Estimates, from a fitted model

For each compound: ML-estimated ionization potential I_p [eV]; ML-estimated dielectric constant ε_∞
GeH5CBr3N2 6.48, 3.11
Zn0.98Ge1.02N2 (space group P6_3mc, no. 186) 6.66, 5.1
Ca2Mg4AlSb5 4.31, 10.2
CsRb2Sr9Ga6As13 3.12, 8.1